These calculated values have been blurred a little, so none is exact

{"formula": "orthorhombic Si2N2O", "case": "Au in interstitial configuration, q = -1", "xc": "approximate r2SCAN", "migration energy (along [0 0 1]) [eV]": 0.84}
{"formula": "rutile GeO2", "case": "F on interstitial sites, q = -1", "xc": "approximate HSE06", "migration barrier (along [0 0 1]) [eV]": 0.35}